# Approximate values from a learned model for real and hypothetical materials (not simulated directly)

ML-r²SCAN+rVV10 predicts that amorphous GaSiTeSe (atomic ratio Ga:Si:Te:Se = 8:38:36:18) (remark: a learned potential made the glass) has a dens. of 4.1 g cm⁻³.
ML-r²SCAN+rVV10 predicts that amorphous Te–Sn–W–O (14.6 at.% Te, 12.7 at.% Sn, 4.5 at.% W and 68.2 at.% O) (remark: a learned potential made the glass) has a dens. of 6.0 g cm⁻³.
ML-r²SCAN+rVV10 gives amorphous Te–Si–W–O (22.9 at.% Te, 7.8 at.% Si, 2 at.% W and 67.3 at.% O) (remark: a learned potential made the glass) a dens. of 5.0 g cm⁻³.
ML-r²SCAN+rVV10 predicts that amorphous Ga–Mg–Hf–In–O (26.9 at.% Ga, 6.4 at.% Mg, 5.6 at.% Hf, 1.2 at.% In and 59.8 at.% O) (remark: a learned potential made the glass) has a dens. of 5.7 g cm⁻³.
ML-r²SCAN+rVV10 predicts that amorphous B–Si–Y–O (13.8 at.% B, 13.4 at.% Si, 10.1 at.% Y and 62.7 at.% O) (remark: a learned potential made the glass) has a dens. of 3.2 g cm⁻³.
ML-r²SCAN+rVV10 gives amorphous Al–Sn–W–Ga–O (13.6 at.% Al, 7.5 at.% Sn, 7.5 at.% W, 5.4 at.% Ga and 66 at.% O) (remark: a learned potential made the glass) a dens. of 5.3 g cm⁻³.
ML-r²SCAN+rVV10 gives amorphous Hf–Sc–La–O–N (31.8 at.% Hf, 4.2 at.% Sc, 1.9 at.% La, 41 at.% O and 21.1 at.% N) (remark: a learned potential made the glass) a dens. of 9.1 g cm⁻³.
ML-r²SCAN+rVV10 gives amorphous Al53Si26Zr11Na10 oxynitride with 7% N (remark: a learned potential made the glass) a dens. of 3.1 g cm⁻³.
ML-r²SCAN+rVV10 gives amorphous Si–Al–O–N (34.6 at.% Si, 8.1 at.% Al, 9.2 at.% O and 48.1 at.% N) (remark: a learned potential made the glass) a dens. of 3.0 g cm⁻³.
ML-r2SCAN predicts that AlZrB glass (atomic ratio Al:Zr:B = 52:12:36) (remark: a learned potential made the glass) has a dens. of 3.9 g cm⁻³.
ML-r²SCAN+rVV10 predicts that amorphous Si–Sn–O–N (34.2 at.% Si, 3.8 at.% Sn, 34.1 at.% O and 27.9 at.% N) (remark: a learned potential made the glass) has a dens. of 3.1 g cm⁻³.
ML-r²SCAN+rVV10 gives amorphous SbTeS (atomic ratio Sb:Te:S = 5:81:14) (remark: a learned potential made the glass) a dens. of 5.4 g cm⁻³.